* Fm3̄m RbCl(110) covered by P4₂/mnm MgF₂(100): ML-r²SCAN+rVV10 with HSE06 band edges VBM of MgF₂ relative to RbCl -2.92 eV
* TlScSeS (P6̄m2, No. 187): ML-r²SCAN and r²SCAN+rVV10 low-frequency dielectric constant 25.0
* BiSiMoSe₃ (P2₁2₁2₁, No. 19), Mo-on-Si antisite (Mo_{Si}): ML-r²SCAN with HSE06 band edges (remark: further charges may be stable) ε(0/1-) − E_v 0.87 eV
* Y₂TiO₄ (P2₁/c, No. 14), Ta substituting for Ti (Ta_{Ti}): ML-HSE06 (remark: further charges may be stable) ε(1+/0) − E_v 1.47 eV
* Nb₂CS₂/ZrNCl monolayer junction: ML-r²SCAN+rVV10 ideal work of separation (unrelaxed) 0.25 J m⁻²
* RaY₂Zn (Pmma, No. 51): ML-r²SCAN E_form -0.08 eV atom⁻¹
* K₃CeSb₂Te₃Se₃ (P1̄, No. 2): ML-HSE06 estimated VBM–CBM gap 1.89 eV
* Ba₂Co₆Si₃GeO₁₆ (R3, No. 146): ML-r²SCAN effective mass of a hole (m*_h) 17.3 m0